Formula, Symmetry, System, Theory, Remark, Result
"strontium hafnate/LaSc0.5Y0.5O3, coherently strained to (001)-oriented KTa0.75Nb0.25O3", -, -, an ML model of a dielectric-dependent hybrid+SOC, this method failed a lab check, electron barrier from the first layer into the second 0.78 eV
Ag2 As2 Cs2 Hg1, "C2/m, monoclinic", temperature: 300, ML-r2SCAN meta-GGA, -, mean lattice thermal conductivity with one isotope of each element at 300 K by the Boltzmann equation in r2SCAN 0.66 W/(m K)
potassium(100)/lithium cobalt oxide (10-14) stack, -, -, ML-r2SCAN+rVV10 with HSE06 band edges, this method failed a lab check, electron barrier 1.42 eV
Al2O3-SiO2-Nb2O5 glass (molar ratio 32.8:47.3:19.8), -, -, ML-r2SCAN meta-GGA, a learned potential made the glass, static dielectric constant 8.3
Si0.75B0.21Al0.04O1.46N0.28 glass, -, -, ML-r2SCAN+rVV10, a learned potential made the glass, Young's modulus 76 GPa
"PbZr0.5Ti0.5O3/silver antimonate, coherently strained to (001)-oriented KNbO3", -, -, an ML model of a dielectric-dependent hybrid+SOC, this method failed a lab check, electron barrier from the first layer into the second -2.56 eV
ScSiSe3, R-3, -, ML-r2SCAN+rVV10, -, shear modulus 20.1 GPa
(311) Dy1 La1 Y6 surface, "Fm-3m, cubic", -, ML-r2SCAN meta-GGA, -, work function 3.04 eV
Zr0.55Ba0.23Al0.22O0.41N0.83 glass, -, -, ML-r2SCAN+rVV10, a learned potential made the glass, formation energy -2.11 eV/atom
Co3Ag4BiTeO10, P4/mmm, at 300 K, ML-r2SCAN+U, -, isotopically pure lattice thermal conductivity 2.85 W/(m K)
"silicon(001) contacted by yttrium diboride, with Mg segregation", -, -, ML-r2SCAN with HSE06 band edges, this method failed a lab check, electron barrier 0.35 eV
amorphous Mo90Mg10 oxide, -, -, ML-r2SCAN+rVV10, a learned potential made the glass, density 4.57 g/cm³
Ge1 Se4 Tl4, "C2/c, monoclinic", -, ML-r2SCAN+rVV10, -, mean electron effective mass 0.51 m_e
InAlF4, Cc, -, ML-r2SCAN meta-GGA, -, predicted band gap 2.91 eV
bismuth oxybromide (001)/zinc metatitanate (0001), -, -, ML-r2SCAN+rVV10, this method failed a lab check, work of separation 0.41 J/m²
Ge45Te36Se19 glass, -, -, ML-r2SCAN+rVV10, a learned potential made the glass, Young's modulus 26.5 GPa
As4 Au2 Ir4 Mg3 Sc3 Si2, "Pmmn, orthorhombic", -, "ML-r2SCAN, quasi-harmonic to first order", -, mean linear thermal expansion at 300 K by r2SCAN 10.7 10⁻⁶/K
Ba8 Cr15 Si5 Sr12, "P-3m1, trigonal", -, ML-r2SCAN meta-GGA, -, shear modulus 13.1 GPa
Ti2GaSnC, R3m, (10-11) surface, ML-RPBE, -, adsorption energy of H by RPBE -0.23 eV
"LaSc0.5Lu0.5O3/LaAl0.75Sc0.25O3, coherently strained to (001)-oriented KTaO3", -, -, an ML model of a dielectric-dependent hybrid+SOC, this method failed a lab check, electron barrier from the first layer into the second -0.64 eV
"In0.25Ga0.75As0.75Sb0.25/GaAs0.8125P0.1875, coherently strained to (001)-oriented InP", -, -, ML-HSE06+SOC, this method failed a lab check, hole barrier from the first layer into the second 0.11 eV
As1 Ba1 Pd2 Sn1, "P4/nmm, tetragonal", "neutral tin-site vacancy, under tin-rich conditions", ML-r2SCAN meta-GGA, -, formation energy 1.66 eV
(001) Li1 N4 Na1 Sn1 W1 surface, "I-4, tetragonal", -, ML-r2SCAN+rVV10, -, ionization energy 4.53 eV
(111) Cu63 Ta1 surface, "Fm-3m, cubic", -, ML-r2SCAN meta-GGA, -, surface energy 1.60 J/m2
Al0.73Sr0.14Mg0.13O0.55N0.55 glass, -, -, ML-r2SCAN+rVV10, a learned potential made the glass, density 3.30 g/cm³
Er5 Ga1 S4, "I4/m, tetragonal", -, ML-r2SCAN+rVV10, -, shear modulus 62 GPa
(10-10) Ge4 Mg1 Pt3 Y1 surface, "P63/mmc, hexagonal", -, ML-r2SCAN meta-GGA, -, adsorption energy of O by r2SCAN -1.02 eV
Al2O3-Y2O3-SiO2 glass (molar ratio 52.2:21.7:26.1), -, -, an ML model of a learned potential, -, density 3.47 g/cm³
Fr1 O3 Sb1, "R-3, rhombohedral", "Fr–Sb antisite pair, charge: 0", ML-r2SCAN meta-GGA, -, energy to exchange two nearby atoms 6.85 eV
Fm-3m CoSi2(111) on R-3m RbTbS2(10-14), -, -, ML-r2SCAN+rVV10, this method failed a lab check, work of separation 0.78 J/m²
La2 P4 Rh3 Zn1, "P4/mmm, tetragonal", -, ML-r2SCAN meta-GGA, -, bulk modulus 138 GPa
Ga1 O9 Sc2 V2 Zn1, "P21, monoclinic", -, ML-r2SCAN+U, -, formation energy -2.80 eV/atom